Neural-network predictions (not calculations)

Zr5Sr6 [Pca21, No. 29] by ML-DFT-r2SCAN → estimated band gap 0.00 eV